Estimates, from a fitted model

# ML-estimated direct band gap [eV]; ML-estimated formation enthalpy [eV per atom]; ML-estimated forbidden gap [electron volts]
GeS₀.₁₈O₀.₈₂ | 2.56 -1.2 2.17
SrTmAg7Se3S3 | 1.43 -0.74 1.05
BaSi₁.₉₈Ge₀.₀₂ | 1.25 -0.48 1.22
ZnMgSn2As4 | 1.09 -0.31 0.88
CeBeAgP₂ | 0.85 -0.8 0.70
SmTa₂I₁₃ | 1.48 -0.72 1.50
Y₂B₅O₃ | 1.96 -2.0 1.80
Ta₀.₅Hf₀.₄N₀.₅O₁.₆ | 2.88 -2.8 2.37
TeS | 1.52 0.00 1.38
ZrCu₃Se₄ | 1.74 -0.74 1.57
Li₂ReCl₆ | 2.50 -1.4 2.12
Al0.8Sc1.2O3 | 6.36 -3.8 6.24
Co(SnP)₃ | 0.65 -0.25 0.48
Au₃PS₄ | 2.05 -0.10 2.04
Si0.97In0.03S | 1.58 -0.53 1.62
Na4Li2SeO6 | 4.95 -1.8 4.23
Ti0.9Zr0.1SiO4 | 4.39 -3.2 4.03
K₃As₅Se₉ | 1.82 -0.53 1.74
LaMoN₃ | 1.91 -1.0 1.08
K₂Gd₄Cu₄Te₀.₉S₈.₁ | 1.72 -1.6 1.78
Dy₄Mn₃Te₂Ir₆O₂₂ | 1.84 -2.0 1.55
Na₃CeP₂S₈ | 2.29 -1.2 2.48
Ge₀.₆Sn₀.₄S | 1.45 -0.45 1.37
MoRuS₄ | 1.07 -0.67 1.11